amorphous Si44Sr42Ta8Ti6 oxide by ML-r²SCAN (remark: a learned potential made the glass) -> energy of formation -3.2 eV/atom
hexagonal scandium zirconium tin nitride ScZr2SnN2 (P6_3/mmc, No. 194), (10-13) surface by ML-r²SCAN -> surface formation energy 1.5 J m⁻²
PtTi5O12 (P21212) by ML-r²SCAN -> predicted bandgap energy 1.8 eV
Al0.3125Ga0.6875As0.75P0.25/Al0.5625Ga0.4375As0.75P0.25 on GaAs(110) by ML-HSE06 with spin–orbit coupling (remark: this method failed a lab check) -> Ec(Al0.5625Ga0.4375As0.75P0.25) - Ec(Al0.3125Ga0.6875As0.75P0.25) -0.1 eV
rhombohedral yttrium scandium oxide YScO3 (R-3, No. 148) by ML-r2SCAN+D4 -> ΔEf -3.8 eV/atom
β-Al0.5In0.25Ga1.25O3–β-AlGaO3 heterointerface, pseudomorphic on β-Al1.5In0.25Ga0.25O3(001) by an ML model of a dielectric-dependent hybrid with spin–orbit coupling (remark: this method failed a lab check) -> Ev(β-Al0.5In0.25Ga1.25O3) - Ev(β-AlGaO3) 0.2 eV
Ba3Sb4In2 (C2/m) by ML-r²SCAN -> bulk elastic modulus 30 GPa
C9H3FMn2O6 (C2/c) by ML-r2SCAN and r2SCAN+rVV10 -> εs 5.4
cubic intermetallic Mg3Pt2Ag (Fd-3m, No. 227) by ML-r²SCAN -> bulk elastic modulus 103 GPa
CaMg2–AlP(001) interface by ML-r2SCAN with HSE06 band edges (remark: this method failed a lab check) -> barrier height ΦBn 0.3 eV
rhombohedral sodium gold manganese sulfide Na3AuMn3S8 (R-3m, No. 166) by ML-HSE06 -> predicted bandgap energy 0.0 eV
monoclinic Na5SiP3 (P2_1/c, No. 14) by ML-r²SCAN -> effective mass of holes 2.0 m₀
KNbO3–CaTi0.75Zr0.25O3 heterointerface, pseudomorphic on SrTiO3(001) by an ML model of a dielectric-dependent hybrid with spin–orbit coupling (remark: this method failed a lab check) -> Ec(CaZr0.25Ti0.75O3) - Ec(KNbO3) 1.0 eV
cubic intermetallic Li2NiSn (F-43m, No. 216) by ML-r²SCAN -> predicted bandgap energy 0.0 eV
hexagonal intermetallic Rh2Pd5 (P6_3/mmc, No. 194), (10-10) surface by ML-r2SCAN+rVV10 -> workfunction 5.1 eV
Pt3Te4–GaSb(110) interface by ML-r2SCAN with HSE06 band edges (remark: this method failed a lab check) -> barrier height ΦBn 0.5 eV
Hf0.9La0.1O1.67N0.19 on SiGe3 by ML-r2SCAN with hybrid band edges (remark: a learned potential made the glass; this method failed a lab check) -> conduction band discontinuity (barrier for electrons) 2.1 eV
TaV2O4 (Amm2) by ML-r²SCAN -> shear modulus 89 GPa
trigonal CaMg2Sb2(10-11) on rhombohedral Sb2Te3(0001) by ML-r2SCAN+rVV10 (remark: this method failed a lab check) -> interfacial work of separation 0.4 J m⁻²
Ti4Ni3Cu2B12 (P-3m1), (0001) surface by ML-r²SCAN -> E_ads(O) from r2SCAN 1.3 eV
Pt-doped Al at 550 K by ML-r²SCAN -> ΔG_seg (bulk → GB) -0.6 eV
cubic tantalum nickel sulfide Ta2Ni3S8 (P-43m, No. 215) by ML-r²SCAN -> average LTC at 300 K excluding isotope scattering, from r2SCAN Boltzmann transport calculations 11 W/(m·K)
Na3Ni3Se2SO12F3 (Cm) by ML-r2SCAN+U -> electron effective mass m* 1.8 m₀
monoclinic intermetallic NbCu2Co15Ga2 (Pm, No. 6), (100) surface by ML-RPBE -> hydrogen adsorption energy calculated with the RPBE functional -0.5 eV
cubic intermetallic Co13Rh16 (I-43m, No. 217) by ML-r2SCAN, quasi-harmonic to first order -> r²SCAN orientation-averaged coefficient of linear thermal expansion at 300 K 11 ppm/K
GeOS (P4/nmm), (001) surface by ML-r²SCAN -> ionisation energy 6.9 eV
rhombohedral magnesium strontium titanium oxide Mg3SrTi4O12 (R3, No. 146) by ML-r²SCAN -> bulk elastic modulus 174 GPa
cubic titanium magnesium nitride Ti3Mg3N (Fd-3m, No. 227), V_Mg[0], Mg-rich limit by ML-r²SCAN -> defect formation energy 1.1 eV
trigonal SrSb2O6(11-20) on top of tetragonal Ca2ZnN2(001) by ML-r2SCAN+rVV10 with HSE06 band edges -> Ev(SrSb2O6) - Ev(Ca2ZnN2) -3.8 eV
rhombohedral intermetallic Pd4In3 (R-3, No. 148), (11-20) surface by ML-RPBE -> hydrogen adsorption energy calculated with the RPBE functional -0.1 eV
In0.0625Al0.3125Ga0.625P–Al0.9375In0.0625As heterointerface, pseudomorphic on GaP(001) by ML-HSE06 with spin–orbit coupling (remark: this method failed a lab check) -> Ec(In0.0625Al0.9375As) - Ec(In0.0625Al0.3125Ga0.625P) -0.3 eV
orthorhombic intermetallic FeRu5Al6 (Immm, No. 71), (110) surface by ML-r²SCAN -> surface formation energy 2.4 J m⁻²